# Values estimated by a neural network for real and hypothetical materials

ML-r2SCAN, quasi-harmonic to first order run on Sr-gehlenite (Al₂Sr₂SiO₇) [Cmm2] finished: direction-averaged linear expansion coefficient α_L(300 K) computed with the r2SCAN functional = 7.1 ppm/°C
ML-r2SCAN+rVV10 run on monolayer MoSe2 on Bi(01-12) finished: unrelaxed interfacial cleavage energy = 0.36 J/m2
ML-r²SCAN run on Ga₄Fe₈N [Pmm2] finished: intraband plasma frequency = 2.79 eV
ML-r²SCAN run on GaKP₂O₇ [P-1], (001) facet finished: surface energy σ = 0.49 J/m2
ML-r²SCAN run on amorphous SiO₂–HfO₂ dielectric stack incorporating an interlayer of lead oxide (remark: a learned potential made the glass; this method failed a lab check; the HfO2 is largely crystalline) finished: ΔV_th = -0.914 V
an ML model of a dielectric-dependent hybrid + spin-orbit coupling run on NaNbO₃/CaHfO₃ interface, coherently strained to (001)-oriented La₀.₅Y₀.₅ScO₃ (remark: this method failed a lab check) finished: conduction band step from NaNbO₃ to CaHfO₃ = 3.05 eV
ML-r²SCAN run on Hf2Mo2N [P3], (11-20) surface finished: vacuum work function = 3.78 eV
ML-r²SCAN run on LiZrAgCl7 [C2/m] finished: electron effective mass = 7.0 mₑ
ML-r²SCAN run on omega-Hf, single iodine impurity atom finished: heat of solution with respect to the pure elemental solute = 0.53 eV
an ML model of a learned potential run on amorphous Ge13S62Se25 finished: mass density = 2.71 g/cm3
ML-r²SCAN run on crystalline HfCoN₂–amorphous ZrO₂ interface (remark: a learned potential made the glass; this method failed a lab check) finished: metal gate effective work function = 3.77 eV
ML-r2SCAN+rVV10 with HSE06 band edges run on CdAlSbS [R3m], In on Cd's site (remark: further charges may be stable) finished: (+/0) charge transition level above the VBM = 1.00 eV
ML-r2SCAN+D4 run on InTa6S8 [P-3], (02-21) surface finished: surface energy σ = 1.04 J/m2
ML-r²SCAN run on (Ce,Ti)O_x-inserted amorphous SiO₂/HfO₂ (inserted cations: 50% Ce, 50% Ti) (remark: a learned potential made the glass; this method failed a lab check; the HfO2 is largely crystalline) finished: ΔV_th = -0.388 V
ML-r²SCAN run on FeCrSrP₂ [I-4m2], point defect V(Sr) (q = 0), Sr-rich finished: E_f = 3.53 eV
ML-r²SCAN run on crystalline WN–amorphous HfO₂ interface, interfacial oxygen 2 nm⁻² (remark: a learned potential made the glass) finished: work of separation with slabs frozen at the interface geometry = 3.55 J/m2